Machine-learning estimates, not calculations

We ran ML-estimated HSE06 hybrid DFT on a selenium–silver defect pair (SeSi–AgSi) in c-Si and found that its binding energy for EF at the VBM (positive if bound) is 1.08 eV. When a strontium–magnesium defect pair (SrSi–MgSi) in α-quartz SiO2 is calculated with ML-HSE06 hybrid DFT, the binding energy for neutral defects (positive if bound) is 4.14 eV. We ran ML-predicted HSE06 hybrid DFT on a nitrogen–calcium defect pair (N_i–Ca_Al) in wurtzite AlN (P6_3mc) and found that its binding energy for Ca_Al (q = 0) + N_i (q = +2) → (Ca_Al–N_i) (q = +2) (positive if bound) is 1.77 eV. When Ge on Ga's site next to Y on Ga's site in beta-Ga2O3 (C2/m) is calculated with surrogate HSE06 hybrid DFT, the binding energy for Ge_Ga (q = +1) + Y_Ga (q = 0) → (Ge_Ga–Y_Ga) (q = +1) (positive if bound) is 0.05 eV. We ran surrogate HSE06 hybrid DFT on a tantalum–fluorine defect pair (TaAl–FAs) in zinc-blende AlAs (F-43m) and found that its binding energy for F_As (q = -1) + Ta_Al (q = 0) → (F_As–Ta_Al) (q = -1) (positive if bound) is 1.42 eV. We ran estimated HSE06 hybrid DFT on a potassium–beryllium defect pair (K_i–Be_Ce) in ceria (CeO2) and found that its binding energy for Be_Ce (q = -2) + K_i (q = +1) → (Be_Ce–K_i) (q = -1) (positive if bound) is 1.18 eV. When a tantalum–calcium defect pair (TaAl–CaAl) in theta-Al2O3 (C2/m) is calculated with ML-HSE06 hybrid DFT, the binding energy for Ca_Al (q = -1) + Ta_Al (q = +2) → (Ca_Al–Ta_Al) (q = +1) (positive if bound) is 1.17 eV. We ran surrogate HSE06 hybrid DFT on a hafnium–cadmium defect pair (Hf_i–Cd_Hf) in HfO2 (Pca2_1) and found that its binding energy for Cd_Hf (q = -2) + Hf_i (q = 0) → (Cd_Hf–Hf_i) (q = -2) (positive if bound) is 0.75 eV. We ran surrogate HSE06 hybrid DFT on a lanthanum–carbon defect pair (LaB–CB) in c-BN and found that its binding energy for C_B (q = -1) + La_B (q = 0) → (C_B–La_B) (q = -1) (positive if bound) is 1.28 eV. When Sr on In's site next to interstitial Mn in bixbyite In2O3 (Ia-3) is calculated with ML-estimated HSE06 hybrid DFT, the binding energy for neutral defects (positive if bound) is 2.57 eV. When an iron–vacancy defect pair (Fe_i–Va_N) in beta-Si3N4 is calculated with ML-predicted HSE06 hybrid DFT, the binding energy for Va_N (q = 0) + Fe_i (q = +1) → (Va_N–Fe_i) (q = +1) (positive if bound) is 2.16 eV. When Re on Ti's site next to interstitial Ti in tetragonal SrTiO3 (I4/mcm) is calculated with estimated HSE06 hybrid DFT, the binding energy for Re_Ti (q = +3) + Ti_i (q = +4) → (Re_Ti–Ti_i) (q = +7) (positive if bound) is -0.47 eV. When Re on Cu's site next to interstitial H in Cu2O (Pn-3m) is calculated with ML-estimated HSE06 hybrid DFT, the binding energy for neutral defects (positive if bound) is 1.15 eV. When a sulfur–calcium defect pair (SP–CaGa) in zinc-blende GaP is calculated with surrogate HSE06 hybrid DFT, the binding energy for neutral defects (positive if bound) is 3.01 eV. We ran ML-HSE06 hybrid DFT on a calcium–carbon defect pair (CaTi–CO) in rutile TiO2 and found that its binding energy for EF at midgap (positive if bound) is 1.06 eV. We ran ML-HSE06 hybrid DFT on P on Sc's site next to Zr on Sc's site in cubic Sc2O3 (Ia-3) and found that its binding energy for P_Sc (q = -2) + Zr_Sc (q = +1) → (P_Sc–Zr_Sc) (q = -1) (positive if bound) is 0.96 eV.